Approximate values from a learned model (not first-principles results):

With ML-r2SCAN+rVV10, we obtain for a-HfO2-WO3 (molar ratio 52:48) (remark: a learned potential made the glass) a density of 7.02 g/cm³.
Calculations on orthorhombic Zr15Mn5C12O6 in Amm2 with ML-r2SCAN meta-GGA yield a predicted band gap of 0.00 eV.
With ML-r2SCAN meta-GGA, we obtain for the tetragonal Hf4PN (221) surface in P4_2/mnm a work function of 3.62 eV.
Calculations on Li_Mg in orthorhombic MgSn2O3 in Pnma with ML-r2SCAN with HSE06 band edges (remark: further charges may be stable) yield a transition level above valence band (0/-1) of 0.05 eV.
With ML-r2SCAN meta-GGA, we obtain for an isolated Pt impurity in fcc rhodium a heat of solution from its element of -0.08 eV.
Calculations on TiCr5Fe2 in P-4m2 with ML-r2SCAN meta-GGA yield a bulk modulus of 126 GPa.
With ML-r2SCAN meta-GGA, we obtain for crystalline MgPd/HfO2, interfacial oxygen 2 nm⁻² (remark: a learned potential made the glass) a unrelaxed work of separation of 3.21 J/m².
Calculations on tetragonal LuIn23Al8P32 in P-42m with ML-r2SCAN meta-GGA yield a shear modulus of 36.7 GPa.
Calculations on 1L-PdSe2 contacted by WSi2(110) with ML-r2SCAN+rVV10 with HSE06 band edges (remark: this method failed a lab check) yield an electron barrier of 0.87 eV.
Calculations on an amorphous SiO2/HfO2 stack with an oxide layer whose cations are 75% titanium and 25% indium with ML-r2SCAN meta-GGA (remark: a learned potential made the glass; this method failed a lab check; the HfO2 is largely crystalline) yield a threshold shift of -0.088 V.
With ML-r2SCAN+rVV10 with HSE06 band edges, we obtain for Tl(0001) bonded to LaPO4(001) (monazite type) an electron barrier of 2.72 eV.
Calculations on the MgSe/MgSe0.875Te0.125 interface, (001) orientation, at the in-plane lattice constant of GaSb with ML-HSE06 + SOC (remark: this method failed a lab check) yield an electron barrier from the first layer into the second of 0.02 eV.